# Values estimated by a neural network for materials that may not exist

RhFeTi4 (space group P4/mmm, no. 123) / ML-r2SCAN, quasi-harmonic to first order / r2SCAN-calculated average linear thermal expansivity at T = 300 K: 8.1 ppm/K
ScNi6O8 (space group Fm-3m, no. 225) / ML-r2SCAN, quasi-harmonic to first order / r2SCAN-calculated average linear thermal expansivity at T = 300 K: 8.8 ppm/K
Pd2MnSi (space group Pnma, no. 62) / ML-r2SCAN, quasi-harmonic to first order / r2SCAN-calculated average linear thermal expansivity at T = 300 K: 12.9 ppm/K
V4BaO9 (space group P4/n, no. 85) / ML-r2SCAN+U / mean linear CTE at 300 K: 12.2 ppm/K
GeZn3S4 (space group I-42m, no. 121) / ML-r2SCAN, quasi-harmonic to first order / r2SCAN-calculated average linear thermal expansivity at T = 300 K: 8.8 ppm/K
GaPt (space group P4/mmm) / ML-DFT-r2SCAN / mean linear CTE at 300 K: 14.5 ppm/K
HgPd5 (space group Cm, no. 8) / ML-r2SCAN, quasi-harmonic to first order / r2SCAN-calculated average linear thermal expansivity at T = 300 K: 13.7 ppm/K
Cu3Zr5 (space group I4/mcm, no. 140) / ML-r2SCAN, quasi-harmonic to first order / r2SCAN-calculated average linear thermal expansivity at T = 300 K: 9.5 ppm/K
Ba2Ge (space group Fm-3m, no. 225) / ML-DFT-r2SCAN / mean linear CTE at 300 K: 14.5 ppm/K
calcium magnesium dioxide (space group Pccn, no. 56) / ML-DFT-r2SCAN / mean linear CTE at 300 K: 12.7 ppm/K
Ca4Ir3Ge (space group Pmm2) / ML-r2SCAN, quasi-harmonic to first order / r2SCAN-calculated average linear thermal expansivity at T = 300 K: 11.8 ppm/K
rock salt titanium(II) oxide / ML-r2SCAN, quasi-harmonic to first order / r2SCAN-calculated average linear thermal expansivity at T = 300 K: 8.2 ppm/K